* Ba2LaSbO6 (P21/c), (11-1) facet: ML-r2SCAN meta-GGA γ_surf 1.01 J m-2
* CaFeZn (Pnma): ML-r2SCAN meta-GGA shear modulus G 26.6 GPa
* SrSn0.75Zr0.25O3/SrTi0.75Zr0.25O3 heterojunction (substrate: KTaO3(001)): an ML model of a dielectric-dependent hybrid+SOC (remark: this method failed a lab check) VBM of the first layer relative to the second layer -0.73 eV
* Ba4SnRe2O12 (R-3m): ML-r2SCAN+U hole effective mass 2.12 m0